# Surrogate-model predictions for real and hypothetical materials

According to ML-r2SCAN+U and HSE06, Cd3Ga4O6F6 [R3] has a maximum energy harvesting figure of merit of 3.16 GPa. At the ML-r²SCAN level, AlHfVO₆ [Pna2₁, no. 33] shows a maximum energy harvesting figure of merit of 8.31 GPa. At the ML-r²SCAN level, AgZn2BO4 [I-42m] shows a maximum energy harvesting figure of merit of 3.64 GPa. At the ML-r²SCAN level, CaCoF₅ [P2₁, no. 4] shows a maximum energy harvesting figure of merit of 1.15 GPa. According to ML-r²SCAN, LiGe2N3 [Cmc21] has a maximum energy harvesting figure of merit of 3.34 GPa. According to ML-r2SCAN+U and HSE06, Ni4TiSiO8 [P1] has a maximum energy harvesting figure of merit of 6.67 GPa. At the ML-r²SCAN level, Si₂CP [I-42d, no. 122] shows a maximum energy harvesting figure of merit of 0.31 GPa. According to ML-r2SCAN+rVV10 and r2SCAN, SrBaZnSbAs [Cmc2₁, no. 36] has a maximum energy harvesting figure of merit of 1.29 GPa.